Values estimated by a neural network for known or invented materials (not calculations):

| Formula | Space group | System | Functional | Result |
|---|---|---|---|---|
| TiMn8 | I4/mmm | - | ML-r²SCAN | average imaginary part of the interband relative permittivity (800–2500 nm) 31 |
| TaMn3Co4 | I4/mmm | - | ML-r²SCAN | visible transmittance T_vis at a film thickness of 10 nm 19 % |
| Ba4Mg6F19 | I23 | - | ML-r²SCAN | Im ε_inter at ħω = 1 eV 0.33 |
| ZnCo2GeO6 | R3 | - | ML-r2SCAN+U | bandwidth of the spin-wave dispersion 11 meV |
| LiAlGe2Se4 | P21/c | 300 K | ML-r2SCAN+rVV10 | percentage contribution of four-phonon processes to the scattering of heat-carrying phonons 13 |
| CaPd2O4 | C2/c | - | ML-r2SCAN+U | longitudinal speed of sound 5.5 km/s |
| ScInMoAs2O11 | P21 | - | ML-r²SCAN | polaron effective mass m*_p (electron) 5 m_e |
| Sc2Mn9Sr | R-3m | - | ML-r²SCAN | DOS at E_F 0.7 per eV per atom |